Learned estimates of DFT results for real and hypothetical materials

orthorhombic Mg3Ta in Pmmn by ML-r2SCAN → interband ε_2 averaged over 800–2500 nm 40.7
BaLaLiTe2S in P2/c by ML-r2SCAN+rVV10 shifted to the HSE06 gap → real part of the complex refractive index at 589 nm 2.75
trigonal Be18Al3CrO24 in P-31m by ML-r2SCAN+U shifted to the HSE06 gap → static electronic birefringence 0.0076
trigonal Be4Zr3TiN8 in P3m1 by ML-r2SCAN → ρ 4.83 g/cm³
fcc Pt(100) on a hexagonal CuScO2(11-20) substrate by ML-r2SCAN+rVV10 → d_min (film–substrate) 2.14 Å
Na2TiO3 in Cc by ML-r2SCAN → binding energy E_pol of a hole polaron 426 meV
rhombohedral Zn4TlP3 in R-3m by ML-r2SCAN+rVV10 → net spin moment 0.000 μB/atom
tetragonal RhNiCu in P4/nmm by ML-r2SCAN → Im ε_inter at ħω = 2 eV 23.4